To the reader: each result here is what a machine-learned model estimates the named functional would give, not a calculation or measurement. Some random noise has been added.

Note that the surrogate HSE06 binding energy (neutral pair relative to its separate neutral parts, positive if bound) for a substitutional In atom paired with the N_Ge substitutional defect at nearest-neighbour distance in Ge is 1.61 eV.
For Fe occupying one Ga site in the first coordination shell of a single As vacancy in zinc-blende GaAs (remark: all defects neutral), we find the surrogate HSE06 defect-pair binding energy to be 0.7 eV.
In surrogate r2SCAN, the solute segregation energy (energy with the dopant at its preferred interface site less that with it in the semiconductor) associated with substitutional B placed at the Ti-on-Ge(110) interface (remark: an idealized interface) is -0.52 eV.
If surrogate r2SCAN is used for a film of In(101) on C49-type ZrSi2(001) with C at 1/4 monolayer coverage at the interface (remark: not checked against measurements), the resulting relaxed work of adhesion is 1.1 J/m².
This section concerns an interstitial Mn atom in the interfacial region of Mo3Si (A15)/Si(111) (remark: an idealized interface), whose interfacial dopant segregation energy in surrogate r2SCAN is about -1.55 eV.
The entry for the dopant-decorated vacancy SeN2V in Ge (Fd-3m) (remark: all defects neutral) records the surrogate HSE06 total binding energy as about 5.9 eV.
Our surrogate r2SCAN estimate of the relaxed work of separation for the interface between CuAu(101) and SiC(10-10) (4H structure) containing 0.45 ML of S (remark: not checked against measurements) is 0.30 J/m².
Next is a layer of Au(001) on a substrate of lithium niobate-type LiTaO3(10-10) with F at 0.71 monolayer coverage sandwiched between them (remark: not checked against measurements), where surrogate r2SCAN puts the film-substrate work of separation (including relaxation, with the impurity remaining on the surface where it is more stable) at 1.1 J/m².
The surrogate r2SCAN+rVV10 functional places the interfacial work of separation for the TiAl(101)/Hf-ended orthorhombic perovskite-type SrHfO3(101) stack with 9.0 atoms of Cl per square nanometre between the layers (remark: this method failed a lab check: a work of adhesion's change between two substrates) at about 0.53 J/m².
